ML estimates for materials that may not exist.

According to ML-r²SCAN+rVV10 with HSE06 band edges, V(110)/Sr2Ge(100) (remark: this method failed a lab check) has an electron Schottky barrier of 0.00 eV.

According to ML-r²SCAN+rVV10 with HSE06 band edges, FeNi3(111)/CeO2(110) (remark: this method failed a lab check) has an electron Schottky barrier of 0.76 eV.